Throughout this document, values are a machine-learned model's estimates of what the named functional would produce, not calculations or measurements. Some random noise has been added.

Within ML-predicted r2SCAN, the best-site segregation energy (interface minus semiconductor interior) for a substitutional Sn atom placed at the Zr5Ge3 (Mn5Si3 type)-on-Ge (111) interface (remark: an idealized interface) comes to about -0.20 eV.
Applied to Sc on Si's site next to Zr on Si's site in diamond cubic Si (Fd-3m), ML-predicted HSE06 gives the association energy for neutral defects (isolated defects minus complex) as about 2.2 eV.
For the incremental interstitial binding energy for a single Al3V defect in diamond-cubic germanium with an extra F atom between lattice sites attached (remark: all defects neutral), the ML-predicted HSE06 value is about 3.70 eV.
For a system consisting of substitutional As at the interface that Ge (100) forms with LaRh3 (relaxed from COD 1539391) (remark: an idealized interface), the ML-predicted r2SCAN interface segregation energy (lowest-energy interface site minus semiconductor bulk site) is -1.55 eV.
The ML-predicted r2SCAN result for the segregation energy per atom (most stable interface position minus a position inside the semiconductor) of the Ta interstitial in the interfacial region of V3Si (A15)/Si (110) (remark: an idealized interface) is about -2.0 eV.
ML-predicted r2SCAN+rVV10 puts the film-substrate work of separation (including relaxation, with the impurity remaining on the surface where it is more stable) for In (101) on NiSi (011) (MnP type) with H at a dose of 1.3e15 cm^-2 between them (remark: this method has passed no lab check, and failed one on pairs that react) at 0.5 J m-2.
Entry for Cu (111)/SrO-terminated SrTiO3 (001) (cubic perovskite type) with 9.2e14 Mg atoms per square centimetre between film and substrate (remark: this method failed a lab check: a work of adhesion's change between two substrates): ML-predicted r2SCAN+rVV10 relaxed separation work = 1.4 J m-2.
Using ML-predicted r2SCAN, we find that the interfacial dopant segregation energy for B on a host lattice site located at the Si (110)/Sc3RuC4 boundary (remark: an idealized interface) is -0.38 eV.
Using ML-predicted r2SCAN, we find that the interfacial segregation energy (energy at the preferred interface site, taking the semiconductor interior as zero) for As on the Si sublattice at the junction of Mo3Ge (A15) and Si (110) (remark: an idealized interface) is -0.94 eV.
For a film of Cr (110) on GeO2 (110) (rutile structure) with a sheet density of 1.4e15 F atoms per cm² at the interface (remark: not checked against measurements), the work of adhesion (energy per area to part the interface into relaxed surfaces, leaving the impurity where the energy is lower) at the ML-predicted r2SCAN level of theory is 0.18 J m-2.
For the relaxed interfacial work of separation for the Rh (111)/LiF (110) (rock salt type) boundary decorated with an amount of Cl equivalent to 0.23 ML (remark: this method failed a lab check: a work of adhesion's change between two substrates), the ML-predicted r2SCAN+rVV10 value is 0.4 J m-2.
The table lists the ML-predicted r2SCAN bulk-to-interface transfer energy (dopant energy at the best interface site minus that in the semiconductor) for Ga on the Ge sublattice where Hf3Rh5 meets Ge (100) (remark: an idealized interface) as -0.8 eV.
The complex binding energy for neutral defects (energy released on pairing) for a Re–O defect pair (Re_Ge–O_Ge) in diamond-cubic Ge, according to ML-predicted HSE06, is about 2.4 eV.
